Estimated by a model fitted to DFT

According to surrogate r2SCAN+rVV10, tetragonal CuAl2(211)/cubic FeRh(110) has a work of separation W_sep of 3.55 J m-2. At the surrogate r2SCAN+rVV10 level, a film of Pb(111) on NbB(111) (remark: this method has passed no lab check, and failed one on pairs that react) shows a work of separation W_sep of 1.9 J m-2. At the surrogate r2SCAN+rVV10 level, orthorhombic CsS(011)/wurtz-stannite Cu2ZnSiS4(010) shows a work of separation W_sep of 0.26 J m-2. At the surrogate r2SCAN+rVV10 level, cubic YSb(100)/rhombohedral Ca2AsI(10-14) (remark: this method failed a lab check: work of separation) shows a work of separation W_sep of 1.09 J m-2. According to surrogate r2SCAN+rVV10, hexagonal Mo2GaC(0001)/cubic LaPt2(110) has a work of separation W_sep of 3.78 J m-2. According to surrogate r2SCAN+rVV10, tetragonal Mn2Au(103)/cubic YZn(100) has a work of separation W_sep of 2.61 J m-2. According to surrogate r2SCAN+rVV10, cubic LaZn(111)/hexagonal YCu5(11-21) has a work of separation W_sep of 2.49 J m-2. At the surrogate r2SCAN+rVV10 level, hexagonal HfB2(10-11)/monoclinic Ga2O3(100) (remark: this method failed a lab check: work of separation) shows a work of separation W_sep of 1.18 J m-2.